YSc$_3$GeS$_7$ (I4$_1$/amd, tetragonal) | ML-HSE06 | estimated bandgap 1.3 eV
Hf$_3$Sc$_3$Ga$_2$Pd (P$\bar{1}$, triclinic) | ML-HSE06 | estimated bandgap 0.0 eV